Estimated by a model fitted to DFT

Crystal  Method  Remark  Work of separation [J/m²]
Cd(0001) on Ti-ended CaTiO3(010) (orthorhombic perovskite structure)  ML-estimated r2SCAN+rVV10  this method failed a lab check: a work of adhesion's change between two substrates  0.59
film of cubic Nb3Pt(110) on 1:2 ordered perovskite Ba3MgNb2O9(11-20)  ML-estimated r2SCAN+rVV10  this method failed a lab check: work of separation  2.49
film of antifluorite K2S(110) on chalcopyrite CuInTe2(110)  ML-estimated r2SCAN+rVV10  -  0.58
film of orthorhombic CoGe2(111) on cubic K2O(111)  ML-estimated r2SCAN+rVV10  this method failed a lab check: work of separation  0.54
Pm-3m Ti3InN(100) on P4/mmm BaNb4O6(001)  ML-estimated r2SCAN+rVV10  -  3.59
film of orthorhombic Nb2C(100) on orthorhombic TlAgTe(100)  ML-estimated r2SCAN+rVV10  this method failed a lab check: work of separation  2.15
P63/mmc K3P(10-10) on P3121 BaZnO2(10-10)  ML-estimated r2SCAN+rVV10  -  1.08
film of rock-salt TbTe(100) on orthorhombic SrSn(001)  ML-estimated r2SCAN+rVV10  -  0.64
P4/mbm V3B2(110) on Pbca ZnSb(010)  ML-estimated r2SCAN+rVV10  this method failed a lab check: work of separation  3.09
film of hexagonal NiAs(10-10) on tetragonal BaTiO3(210)  ML-estimated r2SCAN+rVV10  this method failed a lab check: work of separation  0.79
Pnma BaBr2(001) on P-62m CaAgAs(10-10)  ML-estimated r2SCAN+rVV10  -  0.73
P6/mmm LaGa2(0001) on Fm-3m ScB12(100)  ML-estimated r2SCAN+rVV10  -  2.99
film of orthorhombic Ba3P4(100) on hexagonal LiO(10-12)  ML-estimated r2SCAN+rVV10  -  2
film of hexagonal Pd2Si(10-10) on tetragonal Nb3Si2(110)  ML-estimated r2SCAN+rVV10  -  4.15
film of CsCl-type ThTe(110) on cubic CoSi(110)  ML-estimated r2SCAN+rVV10  -  2.37
film of cubic Nb3Pt(111) on TiSi2(001) [Fddd]  ML-estimated r2SCAN+rVV10  -  4.04